Neural-network predictions for materials that may not exist

According to ML-r²SCAN, SrY₇Al₁₆Ge₄Pt₁₂ (R-3m, no. 166) has a predicted fundamental gap including spin–orbit effects of 0.00 eV.